Zr₃S₄O₂ (#6) by ML-r2SCAN shifted to the HSE06 gap -> long-wavelength birefringence 0.209
C21H23NO5S (P1) by ML-r2SCAN+rVV10 shifted to the HSE06 gap -> long-wavelength birefringence 0.190
Ag₆MgCl₈ (#148) by ML-r2SCAN+U shifted to the HSE06 gap -> long-wavelength birefringence 0.0119
CsInAs₂O₇ (#2) by ML-r2SCAN shifted to the HSE06 gap -> long-wavelength birefringence 0.0210